Estimated by a model fitted to DFT

Mo3B2(100) grown on GdNbO4(110) by estimated r2SCAN+rVV10 (remark: this method failed a lab check: work of separation) -> ideal work of separation 1.76 J/m²
Pt(100) grown on YGe(001) by estimated r2SCAN+rVV10 -> ideal work of separation 4.11 J/m²